Calculated results with some random noise added

Calculations on In on the Ga site next to a missing Ga atom in zinc-blende GaAs in F-43m with approximate HSE06 (remark: In_Ga–v_Ga can rearrange into a lower defect) yield a transition level above valence band (-2/-3) of 0.57 eV.
Calculations on a nearest-neighbor pair of titanium substituting for hafnium and a nitrogen atom occupying an oxygen site in polar orthorhombic HfO2 in Pca21 with approximate HSE06 (remark: the host may rearrange around N_O–Ti_Hf(+5); the host may rearrange around N_O(+5); N_O(+5) may not be converged) yield a binding energy for N_O(+5) + Ti_Hf(0) → N_O–Ti_Hf(+5) of 1.83 eV.
Calculations on C_N + V_N complex carrying total charge 0 in AlN in P63mc (wurtzite) with approximate HSE06 yield a rate-limiting migration barrier (within the (0 0 1) plane) of 5.2 eV.
Calculations on C on O's site next to Ge on Al's site in α-Al2O3 in R-3c with approximate HSE06 (remark: C_O–Ge_Al(+5) may not be converged; C_O(+4) may not be converged) yield a pair binding energy at total charge +5 of -1.39 eV.
With approximate HSE06, we obtain for Cd on the Ga sublattice and the F_i defect side by side in wurtzite GaN in P63mc (remark: Cd_Ga–F_i can rearrange into a lower defect; F_i can rearrange into a lower defect) a binding energy for Cd_Ga(-1) + F_i(+1) → Cd_Ga–F_i(0) of 0.42 eV.
With approximate HSE06, we obtain for substitutional B on the Si site and B at a site normally held by Si on neighbouring sites in 3C-SiC a stabilization energy of the pair in B_Si(-1) + B_Si(-1) → B_Si–B_Si(-2) of -0.53 eV.
With approximate HSE06, we obtain for migration of interstitial F in SiGe in F-43m (ordered zinc-blende, charge -1) a kinetic barrier to long-range diffusion (in all three dimensions) of 0.86 eV.
Calculations on a zinc vacancy beside a vacant oxygen site in wurtzite ZnO in P63mc with approximate HSE06 yield a binding energy associated with v_O(+2) + v_Zn(-1) → v_O–v_Zn(+1) of 1.46 eV.
With approximate HSE06, we obtain for a single Sr atom replacing La paired with a single Sr atom replacing La at nearest-neighbour distance in hexagonal La2O3 (remark: the host may rearrange around Sr_La–Sr_La(0)) a neutral binding energy of 1.38 eV.
Calculations on the 1NN complex of one Al atom in place of a host C atom with P occupying one C site in diamond with approximate HSE06 yield a binding energy (positive if they attract) (Al_C(-1) + P_C(+1) → Al_C–P_C(0)) of -0.35 eV.
With approximate HSE06, we obtain for a nearest-neighbor pair of substitutional Sc on the Mg sublattice and Li substituting for Mg in rock-salt MgO a neutral complex dissociation energy of 6.64 eV.
With approximate HSE06, we obtain for Al interstitial [+3] in rhombohedral LiTaO3 a migration enthalpy (within the (0 0 1) plane) of 2.13 eV.
With approximate HSE06, we obtain for Mg substituting for Zr adjacent to the La_Zr substitutional defect in m-ZrO2 a pair binding energy for a Fermi level at the conduction band's bottom of -0.04 eV.
With approximate r2SCAN, we obtain for the interstitial In atom in charge state +1 in Y2O3 in Ia-3 (bixbyite) a long-range migration barrier (in all three dimensions) of 1.01 eV.
Calculations on substitutional hafnium on the silicon sublattice beside an Al_Si substitution in α-quartz SiO2 with approximate HSE06 yield a binding energy of the pair in charge state -1 of 0.04 eV.
Calculations on Al in place of one Zr atom next to a Ga atom occupying a Hf site in Hf0.5Zr0.5O2 in hafnia's polar orthorhombic form, with Hf and Zr in alternate (001) planes with approximate HSE06 (remark: the host may rearrange around Al_Zr–Ga_Hf(+1); the host may rearrange around Al_Zr–Ga_Hf(0)) yield a position of the +1/0 level above the VBM of 1.18 eV.